Ba1 Fe1 Sn4 in I4/mcm, tetragonal was studied in ML-DFT-r2SCAN, where its elastic constant (C33) equals 72 GPa.
Bi1 Hf1 O12 Sn1 Ta2 Tb1 in Cm, monoclinic was studied in ML-r2SCAN shifted to the HSE06 gap+SOC, where its refractive index at 589 nm equals 2.24.
Ac1 F1 S1 in P-6m2, hexagonal (T = 300 K) was studied in ML-DFT-r2SCAN, where its heat capacity weighted anharmonic linewidth percent of frequency equals 1.87.
Sr2Sb2O7 in Fd-3m was studied in ML-DFT-r2SCAN, where its electron Frohlich coupling equals 1.16.
thallium tetracyanoborate in I4_1/a, tetragonal (T = 300 K) was studied in ML-DFT-r2SCAN, where its median lifetime (heat carriers) equals 1.39 ps.
Ag1 B3 Hf3 in Cmcm, orthorhombic was studied in ML-DFT-r2SCAN, where its rms Fermi velocity equals 4.57 ×10⁵ m/s.
Within ML-r2SCAN+rVV10, Cu(111) (Fm-3m)/NbSe2(0001) (P6_3/mmc) is found to have a shortest distance across of 2.39 Å.
CuMgNi2O4 in C2/m (at 300 K) was studied in ML-r2SCAN+U, where its frequency below which heat is carried (50%) equals 80.1 cm-1.